Estimates for ideal, clean interfaces

ML-predicted r2SCAN+rVV10 predicts that palladium (111) (Fm-3m) deposited on Sc<sub>5</sub>Ge<sub>3</sub> (0001) (P6<sub>3</sub>/mcm) has a work of separation of 4.27 J/m².
ML-predicted r2SCAN+rVV10 predicts that calcium stannate (010) (Pnma) deposited on lead titanate (100) (P4mm) has a work of separation of 2.85 J/m².
ML-predicted r2SCAN+rVV10 gives hafnium digermanide (001) (Cmcm) deposited on TlAgTe (100) (Pnma) (remark: this method failed a lab check: work of separation) a work of separation of 0.88 J/m².
ML-predicted r2SCAN+rVV10 gives Ni<sub>3</sub>Ge (100) (Pm-3m) deposited on yttrium phosphide (100) (Fm-3m) a work of separation of 3.11 J/m².
ML-predicted r2SCAN+rVV10 predicts that scandium monosilicide (111) (Cmcm) deposited on platinum diselenide (0001) (P-3m1) has a work of separation of 1.01 J/m².
ML-predicted r2SCAN+rVV10 gives gadolinium scandate (100) (Pnma) deposited on barium metasilicate (001) (P2<sub>1</sub>2<sub>1</sub>2<sub>1</sub>) a work of separation of 1.18 J/m².
ML-predicted r2SCAN+rVV10 predicts that Fm-3m TiC(100) on I-42d CuBSe2(110) (remark: this method failed a lab check: work of separation) has a work of separation of 0.72 J/m².
ML-predicted r2SCAN+rVV10 predicts that Pm-3m PrHg(111) on R-3m Ti8C5(0001) has a work of separation of 2.66 J/m².